Estimates, from a fitted model

Quick answer: Li2In2Ge0.01Si0.99Se6 has a room-temperature ML-estimated energy gap of 2.40 electron-volts.

Assume the ML-estimated Debye temperature θ_D of GdVTb2Te4S3 is 225 K.

Recall that the ML-estimated bulk modulus of CrY8O15 is 141 gigapascals.

The room-temperature ML-estimated band gap in KCu2SbO5 is 2.2 electron-volts.

Sr2SmTaO6 — ML-estimated bandgap: 3.95 eV

The material of interest, Ag3BiS3, has an ML-estimated ionisation potential of 5.41 eV.

Just to confirm, the room-temperature ML-estimated fundamental band gap of GdLiPdS3 is 0.30 electronvolts.

The room-temperature ML-estimated lattice thermal conductivity for KCaPSe4 is approximately 0.99 W m⁻¹ K⁻¹.